A fitted model's guesses for possibly hypothetical materials (not first-principles results)

Within ML-r2SCAN, Lu and Mo on each other's sites in Lu6MoO12 (R-3) (charge: 0) is found to have an energy cost of swapping two nearby atoms of 1.53 eV.
rhombohedral Ba4US6 (R-3c) was studied in ML-r²SCAN+rVV10, where its predicted band gap equals 0.76 eV.